# Surrogate-model predictions for materials that may not exist (not calculations)

According to ML-r2SCAN meta-GGA, amorphous SiO₂-La₂O₃-Y₂O₃ (16.9 mol% La₂O₃ and 13 mol% Y₂O₃, balance SiO₂) (remark: a learned potential made the glass) has a predicted gap with tail states of 4.6 eV.
According to ML-r2SCAN meta-GGA, amorphous Si₀.₆Ta₀.₂₂Al₀.₁₈O₁.₆N₀.₂₈ (remark: a learned potential made the glass) has a predicted gap with tail states of 2.9 eV.
At the ML-r2SCAN+D3 level, amorphous Te₄₆Se₂₁Si₂₀Ge₁₃ (remark: a learned potential made the glass) shows a predicted gap without tail states of 1.3 eV.
According to ML-HSE06 hybrid DFT, amorphous Se₆₄S₁₇Ga₁₀As₉ (remark: a learned potential made the glass) has a predicted gap without tail states of 2.0 eV.
At the ML-r2SCAN+D3 level, amorphous S₅₁Ge₃₂Te₁₇ (remark: a learned potential made the glass) shows a predicted gap without tail states of 1.7 eV.
At the ML-HSE06 hybrid DFT level, amorphous Ge₀.₇₉Y₀.₁₃Al₀.₀₈O₁.₅₇N₀.₂₁ (remark: a learned potential made the glass) shows a predicted gap with tail states of 4.0 eV.
According to ML-HSE06 hybrid DFT, amorphous As89Ti11 oxide (remark: a learned potential made the glass) has a predicted gap with tail states of 4.4 eV.
According to ML-r2SCAN meta-GGA, amorphous Si₀.₇₁Ta₀.₁₆Mg₀.₁₃O₁.₅₄N₀.₂₇ (remark: a learned potential made the glass) has a predicted gap with tail states of 3.0 eV.